Surrogate-model predictions

α-alumina in R-3c, rhombohedral, beryllium at the aluminum position adjacent to beryllium at the aluminum position; ML-DFT-HSE06; binding energy E_b for Be_Al′ + Be_Al× ⇌ (Be_Al-Be_Al)′ (positive = bound): 0.37 eV
TaN in P-6m2, Mn migration by the vacancy mechanism, WC-type, on N's site, paired with a vacancy of N; ML-estimated DFT-r2SCAN; migration barrier: 4.74 eV
silicon carbide in P63mc, hexagonal, interstitial arsenic diffusion, 4H, q = -1; surrogate DFT-r2SCAN; migration barrier: 1.7 eV
o-hafnium oxide in Pca21, orthorhombic, potassium interstitial adjacent to zirconium at the hafnium position; surrogate DFT-HSE06; binding energy E_b for Fermi level at the host's own trapped hole's level (positive = bound): 0.05 eV
silicon-I, palladium substitutional adjacent to a germanium substitutional; surrogate DFT-HSE06; binding energy E_b for Ge_Si× + Pd_Si′ ⇌ (Ge_Si-Pd_Si)′ (positive = bound): 0.01 eV
alpha-quartz germanium dioxide, hafnium at the germanium position adjacent to beryllium at the germanium position; estimated DFT-HSE06 (remark: shallow levels aren't counted); E_CBM - E(+/0): 4.68 eV
IGZO in P2/m, monoclinic, native zinc interstitial adjacent to nitrogen at the oxygen position, an ordered alloy; surrogate DFT-HSE06; binding energy E_b for N_O•••• + Zn_i•• ⇌ (N_O-Zn_i)•••••• (positive = bound): -2.31 eV
anatase (titanium dioxide), vacant titanium site adjacent to silicon at the oxygen position; surrogate DFT-HSE06 (remark: shallow levels aren't counted); E(0/2-) - E_VBM: 3.57 eV
h-boron nitride in P63/mmc, hexagonal, sodium at the boron position adjacent to lithium at the boron position; estimated DFT-HSE06 (remark: shallow levels aren't counted); E(+/0) - E_VBM: 0.81 eV
α-quartz silica, potassium interstitial adjacent to a copper interstitial; ML-predicted DFT-HSE06; binding energy E_b for Cu_i•• + K_i• ⇌ (Cu_i-K_i)••• (positive = bound): -1.35 eV
cubic boron arsenide, vacant boron site adjacent to chlorine at the arsenic position; estimated DFT-HSE06 (remark: shallow levels aren't counted); E(-/2-) - E_VBM: 1.83 eV
antiferrodistortive strontium titanate, tungsten at the strontium position adjacent to barium at the strontium position; ML-DFT-HSE06; binding energy E_b for Ba_Sr× + W_Sr•• ⇌ (Ba_Sr-W_Sr)•• (positive = bound): -0.02 eV
monoclinic zirconia in P21/c, monoclinic, titanium at the zirconium position adjacent to indium at the zirconium position; estimated DFT-HSE06; binding energy E_b for E_F = E_v + E_g/2 (positive = bound): 0.14 eV
2H-MoS2 in P63/mmc, Cu on Mo's site next to interstitial O; ML-DFT-HSE06; binding energy E_b for Cu_Mo× + O_i× ⇌ (Cu_Mo-O_i)× (positive = bound): 0.33 eV
wurtzite GaN in P63mc, Te on N's site next to interstitial Ga; surrogate DFT-HSE06; binding energy E_b for Te_N• + Ga_i••• ⇌ (Te_N-Ga_i)•••• (positive = bound): -1.07 eV
indium oxide in Ia-3, cubic, vacancy-assisted diffusion of substitutional silver on indium sites, bixbyite, q = -5; ML-DFT-r2SCAN; migration barrier: 2.01 eV